formula & symmetry & theory & onset of direct absorption at 10 per μm [eV] \\
\hline
tetragonal NaMg4Sb3 & P4/mmm & ML-r2SCAN+rVV10 shifted to the HSE06 gap & 2.64 \\
triclinic ZnC4N10H10Br2 & P-1 & ML-r2SCAN+rVV10 shifted to the HSE06 gap & 5.62 \\
monoclinic Zn2Si2AsP3 & C2 & ML-r2SCAN shifted to the HSE06 gap & 3.33 \\
monoclinic Cs2Na3La2NpNb6O24 & C2 & ML-r2SCAN shifted to the HSE06 gap+SOC & 4.29 \\
orthorhombic GaOF & Fddd & ML-r2SCAN shifted to the HSE06 gap & 6.10 \\
LiSc2O3F & P21/m & ML-r2SCAN+rVV10 shifted to the HSE06 gap & 6.43 \\
orthorhombic CuV3(PO4)4 & Pmmn & ML-r2SCAN+U shifted to the HSE06 gap & 2.06 \\
rhombohedral FeCuMo2F12 & R3m & ML-r2SCAN+U shifted to the HSE06 gap & 1.65 \\
triclinic Li16Ta3Ti2N13 & P-1 & ML-r2SCAN shifted to the HSE06 gap & 4.31 \\
orthorhombic barium nickel fluoride (BaNiF4) & Cmc2_1 & ML-r2SCAN+U shifted to the HSE06 gap & 7.11 \\
monoclinic Si9H12SbNO4 & P2_1 & ML-r2SCAN+rVV10 shifted to the HSE06 gap & 4.29 \\
rhombohedral K3La3HfSe4S4 & R-3m & ML-r2SCAN+rVV10 shifted to the HSE06 gap & 3.35 \\
tetragonal K2TiMoN4 & I-4 & ML-r2SCAN shifted to the HSE06 gap & 2.88 \\
triclinic C16H16BZnAg & P-1 & ML-r2SCAN+rVV10 shifted to the HSE06 gap & 4.94 \\
LiInCr2O8 & I-4m2 & ML-r2SCAN shifted to the HSE06 gap & 3.84 \\
KCaTaS4 & P21/m & ML-r2SCAN+rVV10 shifted to the HSE06 gap & 3.83 \\
rhombohedral LiAlSiO4 & R3 & ML-r2SCAN shifted to the HSE06 gap+SOC & 8.22 \\
Ni2As3O10 & P21/m & ML-r2SCAN+U shifted to the HSE06 gap & 1.55 \\
monoclinic KGdV2S6 & P2_1 & ML-r2SCAN shifted to the HSE06 gap & 1.96 \\
triclinic C16H11BrN2O4 & P-1 & ML-r2SCAN+rVV10 shifted to the HSE06 gap & 3.46 \\
triclinic HfMgAlV5O16 & P-1 & ML-r2SCAN shifted to the HSE06 gap & 3.14 \\
Rb2Ca2Np3H2O14 & Pnnm & ML-r2SCAN shifted to the HSE06 gap & 4.01 \\
tetragonal Cs2HfI2Cl4 & I4/mmm & ML-r2SCAN+rVV10 shifted to the HSE06 gap & 4.35 \\
C12H8N2O4Zn & Fdd2 & ML-r2SCAN+rVV10 shifted to the HSE06 gap & 4.81 \\